Estimated by a model fitted to DFT

We ran ML-predicted r²SCAN+rVV10 on I-4 ZnGa2S4(100) on R-3m RbSmO2(10-14) and found that its work of separation (WoS) is 0.57 J m-2.
We ran ML-predicted r²SCAN+rVV10 on Ta2C(01-11) (P-3m1) on top of LaPd3(100) (Pm-3m) and found that its work of separation (WoS) is 3.83 J m-2.